Learned estimates of DFT results for real and hypothetical materials:

bilayer CrSe3 by ML-r2SCAN+rVV10 (remark: this method failed a lab check) -> energy per unit area required to separate the layers 0.367 J/m2
Br₇EuSn (No. 4) by ML-r2SCAN and HSE06 -> static dielectric constant ε_0 7.0
FLa₂O₇RuSb (No. 2) by ML-HSE06 (remark: without LO-TO splitting) -> top zone-centre optical mode 755 cm⁻¹
CdPbSi₈ (No. 2) by ML-r2SCAN+rVV10 -> shear modulus μ 46.4 GPa
GdB6 on SiGe(001) by ML-r²SCAN -> γ_int 1.17 J/m2
Al₂Mn (No. 9), neutral Al vacancy (VAl), Al-rich regime by ML-r²SCAN -> E_f 1.30 eV
TbBi (Pm-3m), neutral Tb vacancy, Tb-rich by ML-r²SCAN -> E_f 1.62 eV
amorphous Zn49W28Au23 oxide by ML-r2SCAN with HSE06's shift (remark: a learned potential made the glass; this method failed a lab check) -> estimated Tauc gap 3.66 eV